Output of a DFT surrogate for possibly hypothetical materials (not simulated directly)

melt-quenched amorphous silicon magnesium germanium oxide (Mg/(Si+Mg+Ge) = 0.32, Ge/(Si+Mg+Ge) = 0.2); ML-r2SCAN+rVV10 (remark: a learned potential made the glass); density: 3.00 g/cm³
amorphous Hf83Ca17 oxynitride with 47% N; ML-r2SCAN+rVV10 (remark: a learned potential made the glass); density: 8.85 g/cm³